Machine-learning estimates, not calculations

| Compound | Space group | System | Functional | Remark | Result |
|---|---|---|---|---|---|
| monoclinic HfO2 | P21/c | I_O substitutional defect with a single W atom replacing Hf as its nearest neighbour | surrogate HSE06 | - | charge-conserving binding energy for I_O(+5) + W_Hf(+2) → I_O–W_Hf(+7) -1.65 eV |
| fluorite CeO2 | - | Cd on Ce's site next to Cd on Ce's site | ML-predicted HSE06 | shallow levels aren't counted | 0/-1 thermodynamic level below the CBM 2.53 eV |